Please note that all values here are machine-learned estimates of the indicated method's results, not actual calculations or measurements. Some random noise has been added.

We report the estimated HSE06 binding energy (neutral defects, positive if bound) for a Cu–vacancy defect pair (Cuᵢ–V_Ga) in CuAu-I ordered InGaAs₂ (No. 115, chemically ordered alloy) as 2.8 eV.
The association energy (isolated defects minus complex) for neutral defects for a complex of an In-for-Y substitution and a Ru interstitial in cubic yttrium oxide, according to estimated HSE06, is 1.4 eV.
In estimated HSE06, the binding energy (positive if they attract) (between neutral defects) associated with Cd on Zn's site next to O on S's site in zinc-blende ZnS (F-43m) is 0.7 eV.
Within estimated HSE06, the association energy (neutral pair from neutral constituents, energy cost of separating the pair) for a defect pair of a Sb vacancy and Ga-site Nb (V_Sb–Nb_Ga) in zinc-blende GaSb comes to about 1.6 eV.
For the Eb (energy released on pairing) for neutral defects of zirconium at an interstitial site next to vanadium at an interstitial site in rutile germanium oxide, estimated HSE06 yields 0.2 eV.
Estimated HSE06 predicts the E$_{bind}$ for neutral pair from neutral constituents (> 0 is attractive) for the Ni-Sc pair (Ni$_{\mathrm{i}}$–Sc$_{\mathrm{Zn}}$) in cubic zinc selenide to be about 1.0 eV.
With estimated HSE06, the association energy (neutral pair from neutral constituents, energy released on pairing) for a Ni atom occupying a Ga lattice site paired with a Mg atom occupying a Ga lattice site in zinc-blende gallium antimonide is 0.45 eV.
The pair binding energy for a pair of adjacent defects in 1L MoTe<sub>2</sub> comprising a single Ca atom replacing Te and P substituting for Mo (remark: all defects neutral), according to estimated HSE06, is 1.7 eV.
For the aluminum–sodium complex (Al_i–Na_Ca) in fluorite calcium fluoride, the pair binding energy (neutral pair from neutral constituents, > 0 is attractive) at the estimated HSE06 level of theory is 8.7 eV.
Evaluating the association energy (positive means attraction) for neutral defects for the beryllium–nitrogen complex (Be_{Ga}–N_{As}) in CuAu-I ordered As2GaIn (P-4m2, ordered alloy phase) with estimated HSE06 gives 0.31 eV.
Note that the estimated HSE06 binding energy (positive if they attract) (between neutral defects) for the As_O-F_i associate in beta-Ga2O3 is 1.2 eV.
For Ge on Be's site next to vanadium on Be's site in wurtzite BeO (P63mc), estimated HSE06 gives the pairing energy (positive = bound) for neutral pair from neutral constituents as 0.13 eV.
[estimated HSE06] The binding energy of the complex for neutral pair from neutral constituents (positive if bound) for a zirconium–antimony defect pair (Zr$_{\mathrm{i}}$–Sb$_{\mathrm{S}}$) in 2H-moly disulfide is about 0.74 eV.
What does estimated HSE06 give for the neutral binding energy (referenced to the two isolated neutral defects, positive if pairing is favoured) of a single Si atom replacing S in the first coordination shell of an adsorbed Ti atom in 1L MoS<sub>2</sub>? 2.3 eV.
